Estimates for ideal, clean interfaces

a P4/mmm FeNi(101)/C2/m Ga$_2$O$_3$(100) stack was studied in ML-r2SCAN+rVV10 (remark: this method failed a lab check: work of separation), where its work of separation equals 1.1 J/m².
F-43m HoNiSb(110) on Cmcm DyCl3(001) was studied in ML-r2SCAN+rVV10, where its work of separation equals 0.81 J/m².
Within ML-r2SCAN+rVV10, Ca(001) on MoSi2(101) (molybdenum disilicide structure) (remark: this method has passed no lab check, and failed one on pairs that react) is found to have a work of separation of 2.23 J/m².
Within ML-r2SCAN+rVV10, a P6$_3$/mmc Os(10-10)/R-3m Sb$_2$Te$_3$(0001) stack (remark: this method failed a lab check: work of separation) is found to have a work of separation of 1.81 J/m².
Within ML-r2SCAN+rVV10, a Pm-3m NdB$_6$(111)/Cmcm TlI(010) stack (remark: this method failed a lab check: work of separation) is found to have a work of separation of 0.49 J/m².
Within ML-r2SCAN+rVV10, a P4/nmm BiOF(001)/Cmcm Ta$_3$N$_5$(110) stack is found to have a work of separation of 0.93 J/m².
Within ML-r2SCAN+rVV10, a Fd-3m Si(111)/Fm-3m SrCl$_2$(110) stack is found to have a work of separation of 0.7 J/m².
Within ML-r2SCAN+rVV10, a F-43m TiNiSn(100)/Fd-3m MgRh$_2$O$_4$(100) stack is found to have a work of separation of 4.33 J/m².
Within ML-r2SCAN+rVV10, a Pm-3m YPd$_3$(111)/Fm-3m VH$_2$(111) stack is found to have a work of separation of 2.63 J/m².
Within ML-r2SCAN+rVV10, a P4/mmm MnPt(110)/Fd-3m YIr$_2$(110) stack is found to have a work of separation of 3.92 J/m².
Within ML-r2SCAN+rVV10, a Fm-3m TbAs(100)/P6$_3$/mmc V$_2$AlC(0001) stack is found to have a work of separation of 2.75 J/m².
Within ML-r2SCAN+rVV10, a P-42$_1$c Pd$_4$S(001)/Im-3m Fe(111) stack is found to have a work of separation of 3.85 J/m².
Within ML-r2SCAN+rVV10, Imm2 Cu2SnTe3(101) on P63/mmc Mg(0001) is found to have a work of separation of 0.91 J/m².
a Fm-3m Ir(111)/Pm-3m YMg(100) stack was studied in ML-r2SCAN+rVV10, where its work of separation equals 4.34 J/m².
Within ML-r2SCAN+rVV10, Ag(001) on NbC(110) (rock salt structure) (remark: this method has passed no lab check, and failed one on pairs that react) is found to have a work of separation of 2.37 J/m².
Within ML-r2SCAN+rVV10, a Fd-3m HfW$_2$(100)/Im-3m V(100) stack is found to have a work of separation of 5.09 J/m².
a Fm-3m PmPo(100)/Fm-3m PbSe(111) stack was studied in ML-r2SCAN+rVV10 (remark: this method failed a lab check: work of separation), where its work of separation equals 0.81 J/m².
Within ML-r2SCAN+rVV10, a Fm-3m Li$_2$Te(111)/R-3m Ba$_2$NF(0001) stack is found to have a work of separation of 0.65 J/m².
a Pmmn RuB$_2$(001)/Fm-3m NaI(100) stack was studied in ML-r2SCAN+rVV10 (remark: this method failed a lab check: work of separation), where its work of separation equals 1.12 J/m².
a Pm-3m ScAl$_3$(100)/Pa-3 PdAs$_2$(110) stack was studied in ML-r2SCAN+rVV10, where its work of separation equals 2.37 J/m².
Within ML-r2SCAN+rVV10, a Fm-3m LaBi(100)/Pm-3m Po(100) stack is found to have a work of separation of 0.83 J/m².
Within ML-r2SCAN+rVV10, an I4/mcm Zr$_2$Ni(101)/Fd-3m YNi$_2$(100) stack is found to have a work of separation of 3.6 J/m².
a P6/mmm ScB$_2$(0001)/Fm-3m ZrB$_{12}$(111) stack was studied in ML-r2SCAN+rVV10, where its work of separation equals 7.61 J/m².
Within ML-r2SCAN+rVV10, a P2$_1$/m TaSe$_3$(10-2)/P4/mmm FePt(101) stack is found to have a work of separation of 1.5 J/m².
Fm-3m InTe(100) on Fd-3m ZnAl2S4(100) was studied in ML-r2SCAN+rVV10 (remark: this method failed a lab check: work of separation), where its work of separation equals 0.27 J/m².
Fm-3m Co(110) on P63/mcm Sc5Si3(10-10) was studied in ML-r2SCAN+rVV10, where its work of separation equals 3.99 J/m².
an I4/mmm WSi$_2$(110)/Pm-3m HoTl(100) stack was studied in ML-r2SCAN+rVV10, where its work of separation equals 3.24 J/m².
Within ML-r2SCAN+rVV10, a P6$_3$/mcm Y$_5$Si$_3$(0001)/P-3m1 La$_2$O$_2$Se(0001) stack (remark: this method failed a lab check: work of separation) is found to have a work of separation of 1.36 J/m².
a Pnma NiGe(101)/P-3m1 Sm$_2$O$_2$S(0001) stack was studied in ML-r2SCAN+rVV10 (remark: this method failed a lab check: work of separation), where its work of separation equals 1.19 J/m².
Within ML-r2SCAN+rVV10, Pm-3m BaZrO3(100) on Pn-3m SiC2N4(100) is found to have a work of separation of 1.14 J/m².
a Fm-3m TbTe(100)/Fmmm Cs$_2$P$_3$(111) stack was studied in ML-r2SCAN+rVV10 (remark: this method failed a lab check: work of separation), where its work of separation equals 0.42 J/m².
a Fm-3m Co$_2$MnAl(100)/Fdd2 Au$_2$O$_3$(110) stack was studied in ML-r2SCAN+rVV10 (remark: this method failed a lab check: work of separation), where its work of separation equals 5.06 J/m².